# Learned estimates of DFT results for possibly hypothetical materials (not simulated directly)

Calculations on monolayer WSSe (S side down) on Sn(100) with ML-r2SCAN+rVV10 yield a unrelaxed work of separation of 0.4 J/m². With ML-r2SCAN+rVV10 with HSE06 band edges, we obtain for monolayer PbI2 on Ti(11-20) (remark: this method failed a lab check) an electron barrier of 1.2 eV. With ML-r²SCAN, we obtain for GaLa3N (Pm-3m, #221) a phonon-limited resistivity at 300 K of 48 μΩ cm. With ML-HSE, we obtain for Zn2NCl (P-3m1, #164) an electronic permittivity of 4.1. With ML-r2SCAN+rVV10, we obtain for CeBa4S6 (R-3c, #167) (temperature: 300) a mean lattice thermal conductivity with one isotope of each element at 300 K by the Boltzmann equation in r2SCAN of 1.7 W/(m K). With ML-r2SCAN+rVV10 with HSE06 band edges, we obtain for Pnma Ca2Sn(100) on P21 Te2O5(100) a valence offset (film less substrate) of 3.0 eV. With ML-r²SCAN, we obtain for HfSi2 on Ge(111) an interface energy of 0.7 J/m². Calculations on a ZnAu2Ag(001) slab (P4/mmm, #123) with ML-r²SCAN yield a work function of 4.2 eV. Calculations on the LiF(100) (Fm-3m)/Sb2Te3(0001) (R-3m) interface with ML-r2SCAN+rVV10 with HSE06 band edges yield a valence offset (film less substrate) of -4.7 eV. With ML-r2SCAN+rVV10, we obtain for the Sb(01-12)/ML phosphorene contact a unrelaxed work of separation of 0.4 J/m². With ML-r²SCAN, we obtain for a Ga2Zn8Sr8Se3(010) slab (P1, #1) a surface energy of 0.6 J/m2. Calculations on a dilute solid solution of cobalt in fcc nickel with ML-r²SCAN yield a heat of solution from its element of 0.0 eV. Calculations on a K3HoNb2O8(10-1) slab (P2_1/m, #11) (from the bulk band edges) with ML-r²SCAN (remark: 4f levels left out) yield an ionization energy of 5.4 eV. Calculations on Cd2PaRb3As2Se11 (C2/m, #12) with ML-r2SCAN+rVV10 yield a hole mass of 1.8 m_e. Calculations on Cd2Eu (Imma, #74) with ML-r²SCAN yield a plasma frequency of 3.3 eV. Calculations on Pd2SrSi2 (I4/mmm, #139) with ML-r²SCAN yield a plasma frequency of 5.5 eV.